Read every value below as a machine-learned estimate of what the stated method would give, not as a calculation or measurement. Some random noise has been added.

We consider Au(001) deposited over 9.7e14 magnesium atoms per square centimetre on V-terminated aluminium diboride-type VB₂(0001) (remark: not checked against measurements), for which the surrogate r2SCAN interfacial work of separation (both surfaces relaxed, impurity retained by the one that binds it more strongly) is 2.6 J m⁻².
The table lists the surrogate r2SCAN+rVV10 interfacial work of separation (both surfaces relaxed, impurity retained by the one that binds it more strongly) for Sn(100) in contact with CuAl2-type Ni₂B(101) across an interface containing 1.1e15 chlorine atoms per square centimetre (remark: this method has passed no lab check, and failed one on pairs that react) as 1.1 J m⁻².
For a layer of Rh(111) on a substrate of orthorhombic perovskite-type SrHfO₃(001) with aluminum at 0.60 monolayer coverage sandwiched between them (remark: this method failed a lab check: a work of adhesion's change between two substrates), the relaxed separation work (lower of the values for leaving the impurity on the film or on the substrate) expected from surrogate r2SCAN+rVV10 is 2.2 J m⁻².
For the Rh(111)/SiO₂(111) (α-cristobalite type) interface with chlorine at a dose of 9.5e14 cm^-2 (remark: not checked against measurements), the surrogate r2SCAN relaxed adhesion energy (work per area to split the interface, minimized over which surface keeps the impurity) is about 0.02 J m⁻².
The surrogate r2SCAN prediction for the impurity-modified work of separation of Ni(001)/ZrO₂(101) (tetragonal zirconia type) with 1/4 ML of fluorine between film and substrate (remark: not checked against measurements) is about 1.0 J m⁻².
Here the relaxed work of separation (impurity left on the energetically preferred surface) for the interface between Ag(111) and pseudobrookite-type Ta₃N₅(110) containing 4.4 atoms of sulfur per square nanometre (remark: not checked against measurements) is given by surrogate r2SCAN as about 0.1 J m⁻².
For the impurity-modified work of separation of a film of Hf(0001) on FeSi-type CoSi(001) with a sheet density of 1.1e15 carbon atoms per cm² at the interface (remark: not checked against measurements), surrogate r2SCAN yields 1.4 J m⁻².
Q: What is the surrogate r2SCAN+rVV10 interfacial work of separation for the Cu(001)-on-ζ-Fe2N-type V₂C(111) interface carrying phosphorus at a dose of 5.6e14 cm^-2 (remark: this method has passed no lab check, and failed one on pairs that react)? A: about 2.2 J m⁻².
Estimated relaxed adhesion energy (work per area to split the interface, minimized over which surface keeps the impurity) for a film of Li(110) on ζ-Fe2N-type Mo₂C(111) with carbon impurities at 7.1e14 cm⁻² at the interface (remark: not checked against measurements) (surrogate r2SCAN): 2.62 J m⁻².
If you need the interfacial work of separation (both surfaces relaxed, impurity retained by the one that binds it more strongly) for a film of Re(0001) on rock salt-type MgO(110) with 1.4e15 atoms/cm² of carbon at the interface (remark: not checked against measurements), surrogate r2SCAN gives 1.6 J m⁻².
We report the surrogate r2SCAN relaxed work of adhesion for the Cu(111)/rutile-type MgF₂(110) boundary decorated with manganese at 1/4 monolayer coverage (remark: not checked against measurements) as 0.6 J m⁻².
Using surrogate r2SCAN+rVV10, we find that the interfacial work of separation for a layer of Ag(001) on a substrate of Al-terminated 211 MAX-type Ti₂AlN(0001) with 6.5e14 atoms/cm² of chlorine sandwiched between them (remark: this method has passed no lab check, and failed one on pairs that react) is 0.4 J m⁻².
If you need the relaxed work of separation (impurity left on the energetically preferred surface) for the Ru(0001)/B-terminated aluminium diboride-type ScB₂(11-21) interface after the addition of oxygen at 9.5 atoms per nm² (remark: this method has passed no lab check, and failed one on pairs that react), surrogate r2SCAN+rVV10 gives 1.3 J m⁻².
For the work of separation of a layer of Cu(111) on a substrate of K2NiF4-type Sr₂TiO₄(001) with chromium at 4.0 atoms per nm² sandwiched between them (remark: not checked against measurements), surrogate r2SCAN yields about 1.2 J m⁻².
Result for the V(110)/Zr-terminated 211 MAX-type Zr₂SnC(0001) boundary decorated with hydrogen at an areal density of 10.2 nm^-2 (remark: this method has passed no lab check, and failed one on pairs that react), surrogate r2SCAN+rVV10 level, relaxed work of separation (cost per unit area of detaching the film, with the impurity on the more favourable face): 3.22 J m⁻².
System: Rh(001) bonded to Ga₂O₃(100) (β-gallia type) with 0.44 ML of titanium in between (remark: not checked against measurements); functional: surrogate r2SCAN; relaxed adhesion energy (work per area to split the interface, minimized over which surface keeps the impurity): 1.9 J m⁻².
If surrogate r2SCAN+rVV10 is used for the Tl(0001)/Ga₂O₃(100) (β-gallia type) interface after the addition of magnesium at a coverage of 0.86 ML (remark: this method failed a lab check: a work of adhesion's change between two substrates), the resulting relaxed interfacial work of separation is 1.0 J m⁻².
